1. tetragonal AuI (001)/cubic Ti (100) interface: ML-r2SCAN+rVV10 (remark: this method failed a lab check) work of separation 2.3 J/m²
2. Ra3Mo4O11 (space group P-1, triclinic), Ra vacancy hopping, ion charge: 2, path: the easiest: ML-r2SCAN+U on a learned potential's paths migration barrier 2.0 eV
3. HfP2(210) (space group Pnma, orthorhombic): ML-r2SCAN+rVV10 work function 4.3 eV
4. cubic YZn (110)/orthorhombic Sb2Se3 (100): ML-r2SCAN+rVV10 with HSE06 band edges (remark: this method failed a lab check) electron barrier 0.4 eV